Ca6CuSb2 (P-62m, no. 189) | ML-DFT-r2SCAN | Drude plasma frequency 1.56 eV
hexagonal YSF(10-10)/tetragonal LaSF(001) stack | ML-r²SCAN+rVV10 with HSE06 band edges | VBM of the film relative to the substrate -0.09 eV
Sn3Mo2Se7S2N (P3m1, no. 156) | ML-r²SCAN+rVV10 (remark: without LO-TO splitting) | ω_max(Γ) 580 cm⁻¹
BaMg2Sb2 (P-3m1, no. 164), Ba vacancy, growth conditions giving the lowest defect formation energy | ML-r²SCAN+rVV10 with HSE06 band edges (remark: further charges may be stable) | formation energy (EF = Eg/2) 1.05 eV
glassy Si21.6Sr20.7O45.6N12.1 | ML-DFT-HSE06 (remark: a learned potential made the glass) | predicted bandgap energy with band tails included 4.03 eV
Bi(0001)/β-NaFeO2-structured MgSiN2(010) interface | ML-r²SCAN+rVV10 with HSE06 band edges | Schottky barrier height for electrons 3.13 eV
Fm-3m Fe3Si(111) on I-42d ZnGeAs2(101) | ML-r²SCAN+rVV10 with HSE06 band edges (remark: this method failed a lab check) | Schottky barrier height for electrons 0.75 eV
GdRu4Sn4Al2 (101) (I-42m, no. 121) | ML-DFT-r2SCAN | O adsorption energy (r2SCAN) -1.30 eV
glassy InTeS (atomic ratio In:Te:S = 19:26:55) | ML-r²SCAN+rVV10 (remark: a learned potential made the glass) | E-modulus 26.9 GPa
glassy Si22.8Ca11.9Hf2.6O62.7 | ML-DFT-r2SCAN (remark: a learned potential made the glass) | zero-frequency dielectric constant 7.6
C16H12FeO2P (P-1) | ML-r²SCAN+rVV10 | electron band mass 10.3 m0
Fe(110)/ζ-Fe2N-structured V2C(110) interface | ML-r²SCAN+rVV10 (remark: this method failed a lab check) | interfacial work of separation 4.29 J/m²